Estimates for ideal, clean interfaces

Pnnm CaBr2(110) on R-3m RbDyO2(10-14) / ML-r2SCAN+rVV10 / ideal work of separation 0.36 J m-2
hexagonal AuSn(0001)/MoSi2-type TaNi2(110) / ML-r2SCAN+rVV10 / ideal work of separation 2.55 J m-2
B2 TiRe(110)/tetragonal Cu2HgSiTe4(110) / ML-r2SCAN+rVV10 (remark: this method failed a lab check: work of separation) / ideal work of separation 2.37 J m-2
TiSi2(010) [Fddd]/hexagonal Ta2GaC(0001) / ML-r2SCAN+rVV10 / ideal work of separation 4.16 J m-2
Fe(110) bonded to orthorhombic perovskite-structured CaSnO3(001) / ML-r2SCAN+rVV10 (remark: this method failed a lab check: a work of adhesion's change between two substrates) / ideal work of separation 2.44 J m-2
orthorhombic KAs(001)/rhombohedral RbIO3(11-20) / ML-r2SCAN+rVV10 / ideal work of separation 0.65 J m-2
tetragonal Ta3B2(111)/trigonal Ti2O(01-11) / ML-r2SCAN+rVV10 / ideal work of separation 4.44 J m-2
orthorhombic Cu2SnTe3(010)/bcc W(110) / ML-r2SCAN+rVV10 / ideal work of separation 2.19 J m-2
Pm-3m CuAu3(110) on I4/mmm In(101) / ML-r2SCAN+rVV10 / ideal work of separation 2.18 J m-2
R-3m B13C2(01-12) on Pnma SrRuO3(100) / ML-r2SCAN+rVV10 / ideal work of separation 2.96 J m-2
Ag(111) bonded to BN(110) (zinc blende type) / ML-r2SCAN+rVV10 (remark: this method failed its lab check) / ideal work of separation 0.94 J m-2
rhombohedral Y2C(0001)/orthorhombic Sc2S3(001) / ML-r2SCAN+rVV10 (remark: this method failed a lab check: work of separation) / ideal work of separation 1.61 J m-2
tetragonal Ta2Si(211)/hexagonal MoSe2(0001) / ML-r2SCAN+rVV10 (remark: this method failed a lab check: work of separation) / ideal work of separation 0.91 J m-2
CsCl-type TmTl(100)/trigonal Ti3O(0001) / ML-r2SCAN+rVV10 / ideal work of separation 3.35 J m-2
P6/mmm AlB2(10-12) on P-3m1 Mg3Sb2(10-11) / ML-r2SCAN+rVV10 (remark: this method failed a lab check: work of separation) / ideal work of separation 0.89 J m-2
cubic RhSi(110)/kagome CoSn(0001) / ML-r2SCAN+rVV10 / ideal work of separation 3.64 J m-2
cubic PbS(110)/monoclinic BaBiO3(010) / ML-r2SCAN+rVV10 / ideal work of separation 0.83 J m-2
Re(0001) bonded to rock salt-structured LiCl(001) / ML-r2SCAN+rVV10 (remark: this method failed a lab check: a work of adhesion's change between two substrates) / ideal work of separation 0.34 J m-2
cubic YbHg(110)/hexagonal SrIn2P2(0001) / ML-r2SCAN+rVV10 (remark: this method failed a lab check: work of separation) / ideal work of separation 2 J m-2
cubic RhSi(100)/TiSi2(111) [Fddd] / ML-r2SCAN+rVV10 / ideal work of separation 2.52 J m-2
tetragonal Ba3SiO5(110)/wurtzite-derived Zn2PN3(100) / ML-r2SCAN+rVV10 / ideal work of separation 1.65 J m-2
P42/mnm IrO2(110) on I4/mmm TaNi2(001) / ML-r2SCAN+rVV10 / ideal work of separation 4 J m-2
monoclinic NbSb2(10-1)/rhombohedral MoB2(01-12) / ML-r2SCAN+rVV10 / ideal work of separation 1.98 J m-2
P4/mbm Ta3B2(111) on P63/mmc Mo2GaC(0001) / ML-r2SCAN+rVV10 / ideal work of separation 5.61 J m-2
MAX-phase Zr2InN(0001)/rock-salt NaH(100) / ML-r2SCAN+rVV10 (remark: this method failed a lab check: work of separation) / ideal work of separation 0.9 J m-2
tetragonal CdGeAs2(101)/β-PbF2(110) / ML-r2SCAN+rVV10 / ideal work of separation 0.43 J m-2
L12 ScRh3(100)/cubic ZrRh3(100) / ML-r2SCAN+rVV10 / ideal work of separation 5.63 J m-2
Al(001) bonded to WC-terminated ζ-Fe2N-structured W2C(110) / ML-r2SCAN+rVV10 (remark: this method has passed no lab check, and failed one on pairs that react) / ideal work of separation 3.35 J m-2
P4/nmm InBi(001) on Fm-3m LaS(100) / ML-r2SCAN+rVV10 / ideal work of separation 0.76 J m-2
I41md TaP(001) on R-3c LaAlO3(01-12) / ML-r2SCAN+rVV10 (remark: this method failed a lab check: work of separation) / ideal work of separation 1.96 J m-2
perovskite CaSnO3(010)/tetragonal KN3(112) / ML-r2SCAN+rVV10 / ideal work of separation 0.87 J m-2
NaTl-type LiGa(111)/AlB2-type YSi2(10-11) / ML-r2SCAN+rVV10 / ideal work of separation 1.17 J m-2